Surrogate-model predictions

Compound & Space group & Case & Functional & Remark & Result \\
\hline
rutile TiO2 & P42/mnm & interstitial Cr next to interstitial F & surrogate hybrid DFT (HSE06) & - & complex binding energy for (Cr_i–F_i)[2+] from Cr_i[3+] + F_i[−] (positive means attraction) 0.42 eV \\
wurtzite GaN & P63mc & P on N's site next to interstitial Ni & ML-hybrid DFT (HSE06) & shallow levels aren't counted & (0/+) thermodynamic transition level below the conduction band edge 1.33 eV \\
hafnium dioxide & Pca21 & Si-for-O substitution paired with an Y-for-Hf substitution & surrogate hybrid DFT (HSE06) & shallow levels aren't counted & (3−/2−) thermodynamic transition level above the valence band edge 3.66 eV \\
zinc-blende indium(III) phosphide & F-43m & Ge-for-In substitution paired with H at an interstitial site & ML-hybrid DFT (HSE06) & - & complex binding energy for (Ge_In–H_i)[0] from Ge_In[+] + H_i[−] (positive means attraction) 0.96 eV \\